Crystal & Symmetry & System & Method & Remark & Result \\
\hline
Li2Al9V3Hg6S25 & R-3m & - & ML-DFT-HSE06 & - & estimated bandgap energy 1.9 eV \\
Fr₃PuCu₆Br₄Cl₉ & P2₁/m & - & ML-r2SCAN+rVV10 & - & enthalpy of formation -1.4 eV per atom \\
Ag(111) on YTaO4(010) (M′-fergusonite structure) & - & - & ML-r2SCAN+rVV10 with HSE06 band edges & - & Schottky barrier height for electrons 1.2 eV \\
titanium monoboride (TiB) & I4₁/amd & (112) surface & an ML model of the study of adsorption in HSE06+D4 (starting from r2SCAN+rVV10's structures) & - & CO adsorption energy (HSE06+D4) -2.8 eV \\
non-crystalline (Y₂O₃)₀.₄₆(HfO₂)₀.₅₄ & - & - & ML-r2SCAN+rVV10 & a learned potential made the glass & density 6.8 g/cm3 \\
Al₃Sc(111)/CaF₂(110) (fluorite type) stack & - & - & ML-r2SCAN+rVV10 & this method failed a lab check & ideal work of separation 0.6 J/m2 \\
IrO2 on Si(111) & - & - & ML-DFT-r2SCAN & - & areal energy density of the interface -5.7 J/m2 \\
BaNa₂MgTl₂Br₁₂ & C2/c & - & ML-DFT-HSE06 & - & estimated bandgap energy 2.5 eV \\